None of the values below was calculated or measured; each is a machine-learned estimate of what the named method would yield. Some random noise has been added.

Applied to the complex formed by a H interstitial defect and a Zn interstitial defect (Hᵢ–Znᵢ) in zincblende Si₀.₅Ge₀.₅ (ordered mixed crystal), ML-estimated HSE gives the binding energy (positive if they attract) (between neutral defects) as about 1.5 eV.
Method: ML-estimated HSE; property: total complex binding energy (summed formation energies of the neutral constituents minus that of the neutral cluster); structure: the vacancy-centred As3V cluster in diamond cubic elemental silicon (Fd-3m); value: about 4.78 eV.
Evaluating the total binding energy (energy released on assembling the neutral cluster from isolated neutral defects) for the dopant-decorated vacancy B2InV in diamond cubic Si (Fd-3m) with ML-estimated HSE gives 2.8 eV.
The ML-estimated HSE data give the interstitial binding energy (relative to the existing neutral cluster and a distant neutral interstitial, positive if bound) for the Si4V complex in α-Ge with the Ni_i defect attached as 4.1 eV.
As for Ta on Ge's site next to interstitial Fe in diamond-cubic Ge (Fd-3m), the binding energy Eb (positive means attraction) for neutral defects with ML-estimated HSE comes out at 2.2 eV.
What does ML-estimated HSE give for the incremental interstitial binding energy of an interstitial Zr atom attached to the Zn2V cluster in diamond-cubic Ge (Fd-3m, no. 227) (remark: all defects neutral)? 2.58 eV.
